Estimates for ideal, clean interfaces

Pbcn W2C(101) on Pm-3m AuZn(110); ML-estimated r²SCAN+rVV10; work of separation (WoS): 3.3 J/m^2
film of Sr2Ru3O10(100) on cubic GaN(111)A; ML-estimated r²SCAN+rVV10 (remark: this method failed a lab check: work of separation); work of separation (WoS): 2 J/m^2
film of NbSi2(10-11) on Ag(110); ML-estimated r²SCAN+rVV10; work of separation (WoS): 2.1 J/m^2
film of BaNb7O9(001) on β-Co(111); ML-estimated r²SCAN+rVV10; work of separation (WoS): 1.6 J/m^2
film of FeNi(101) on hexagonal YSi2(10-11); ML-estimated r²SCAN+rVV10; work of separation (WoS): 3 J/m^2
film of LaSe(100) on Cu3Al(001); ML-estimated r²SCAN+rVV10; work of separation (WoS): 1.6 J/m^2
film of SrMg(110) on InGaP2(100) [zincblende (110)]; ML-estimated r²SCAN+rVV10 (remark: this method failed a lab check: work of separation); work of separation (WoS): 2 J/m^2
film of AgAlS2(101) on Ge(100); ML-estimated r²SCAN+rVV10; work of separation (WoS): 0.9 J/m^2
P4/mmm MnIr(112) on I4/mmm MoSi2(110); ML-estimated r²SCAN+rVV10; work of separation (WoS): 4 J/m^2
P63/mcm Y5Ge3(10-10) on Pm-3m YZn(110); ML-estimated r²SCAN+rVV10; work of separation (WoS): 2.5 J/m^2
film of KO(111) on RuAl2(001); ML-estimated r²SCAN+rVV10; work of separation (WoS): 0.6 J/m^2
film of t-ZrO2(001) on CdAs2O6(10-11); ML-estimated r²SCAN+rVV10; work of separation (WoS): 1 J/m^2
P-421m BaS3(100) on Fm-3m Rb2SnCl6(110); ML-estimated r²SCAN+rVV10; work of separation (WoS): 0.2 J/m^2
Fm-3m Au(111) on Cmce LaOS(110); ML-estimated r²SCAN+rVV10 (remark: this method failed a lab check: work of separation); work of separation (WoS): 0.8 J/m^2
Pmmn Cu3Sn(001) on Pm-3m Mg3NF3(100); ML-estimated r²SCAN+rVV10 (remark: this method failed a lab check: work of separation); work of separation (WoS): 0.9 J/m^2
Pnma SrZrO3(001) on Fm-3m CaF2(111); ML-estimated r²SCAN+rVV10; work of separation (WoS): 1.1 J/m^2